* Al2InRe4 [Cmmm]: ML-r2SCAN ΔHf -0.05 eV atom⁻¹
* glassy Hf₀.₅₆Ti₀.₂Ta₀.₁₅Nb₀.₀₉Ox: ML-r²SCAN+rVV10 (remark: a learned potential made the glass) E_form -3.46 eV atom⁻¹
* Li2Y3Hf6TlGa6 [P4mm]: ML-r2SCAN Drude plasma frequency 2.64 eV
* NiSi₂(110) contact to ML WSe₂: ML-r²SCAN+rVV10 with HSE06 band edges (remark: this method failed a lab check) Schottky barrier Φn 1.22 eV
* YCu₂/AlGaSb₂(001) Schottky contact: ML-r2SCAN γ_int -0.49 J m-2
* InₓAl₁₋ₓP (x = 0.6875)/InₓAl₁₋ₓAs (x = 0.375) heterojunction grown on InAs(001): ML-HSE06+SOC (remark: this method failed a lab check) CBM of the second layer relative to the first layer -0.01 eV
* bismuth manganese sulfide Bi₄MnS₇ [C2/m], temperature: 300: ML-r2SCAN directionally averaged lattice thermal conductivity κl at 300 K for a monoisotopic composition (Peierls–Boltzmann equation, r2SCAN) 1.09 W/mK
* amorphous Si43Y33Ta18Ti6 oxide: ML-r2SCAN (remark: a learned potential made the glass) E_form -3.22 eV atom⁻¹
* Ho8Zn7ReSn4C10 [I4mm]: ML-r2SCAN rigidity modulus 56 GPa
* Al₃Sc(111)/Mo-ended MoB₂(0001) (rhombohedral MoB₂ structure) interface: ML-r²SCAN+rVV10 (remark: this method failed a lab check) work of separation 4.02 J m-2
* sodium calcium iridium oxide NaCa₃IrO₆ [R3̄c]: ML-r²SCAN, quasi-harmonic to first order mean linear thermal expansion coefficient at 300 K from r2SCAN 12.2 ×10⁻⁶ K⁻¹
* Cu(001)/Ti-ended Ti₅Si₃(101̄1) (Mn5Si3 structure) interface: ML-r²SCAN+rVV10 (remark: this method failed a lab check) work of separation 3.40 J m-2